ML-r2SCAN+rVV10 predicts that CuCd2AlTe4 (I-42m) (remark: without LO-TO splitting) has a highest-frequency Γ mode without LO–TO splitting of 307 cm⁻¹.
ML-RPBE predicts that the PtCuAl2 (100) surface (P4/mmm) has an E_ads(H) from RPBE of -0.16 eV.
ML-DFT (r2SCAN) predicts that the ZnB2C8N8 (20-21) surface (P-3m1) has a surface energy γ of 0.18 J/m^2.
ML-r2SCAN+rVV10 gives bilayer MnSb2F12 (remark: this method failed a lab check) a reversible work of separation per unit interface area of 0.279 J/m^2.
ML-r2SCAN+rVV10 with HSE06 band edges predicts that the NaScO2(0001) [R-3m]/Pr2O3(0001) [P-3m1] heterointerface (remark: 4f levels left out) has a valence band offset (NaScO2 relative to Pr2O3) of 2.39 eV.
ML-r2SCAN with HSE06 band edges gives a CoGa3/Ge(111) Schottky junction (remark: this method failed a lab check) an n-type Schottky barrier height of 0.61 eV.
ML-DFT (r2SCAN) gives a dilute Cu dopant in Y (Fm-3m) a solution energy relative to the elemental solute of 0.45 eV.
ML-DFT (r2SCAN) predicts that GaAlF6 (Fm-3m) has a formation energy of -3.37 eV atom⁻¹.
ML-r2SCAN with HSE06 band edges gives substitutional Co on the Ge site (Co_Ge) in CdGeAsP (I212121) (in the growth regime where the defect forms most readily) (remark: further charges may be stable) an energy of defect formation with the Fermi level at the gap centre of 2.14 eV.
ML-r2SCAN on a learned potential's paths gives O vacancy diffusion in TlSmMo2O8 (P4/nnc) (ion charge: -2, path: the easiest) an activation barrier for hopping of 0.68 eV.
ML-DFT (r2SCAN) predicts that a neutral Co vacancy (V_Co) in Cu2Co3Si (P-3m1) (cobalt-rich environment) has an energy of formation of 0.75 eV.
ML-DFT (r2SCAN) predicts that Ca6N3Br2F (Pnma) has a formation energy of -1.80 eV atom⁻¹.